ML estimates for materials that may not exist

According to an ML model of a dielectric-dependent hybrid+SOC, the SrTiO3/K0.5Na0.5NbO3 heterojunction on SrTiO3(001) (remark: this method failed a lab check) has an electron barrier from the first layer into the second of -0.6 eV.
According to ML-r²SCAN, ScTl3 (space group Pm-3m) has a shear modulus of 15 GPa.
At the ML-r²SCAN+rVV10 level, amorphous B52Sc48 at 2.318 g/cm³ (remark: a learned potential made the glass) shows a formation energy of -0.3 eV/atom.
According to ML-r²SCAN with HSE06's shift, amorphous Si43B34Al23 oxynitride with 33% N (remark: a learned potential made the glass; this method failed a lab check) has a predicted Tauc gap of 5.5 eV.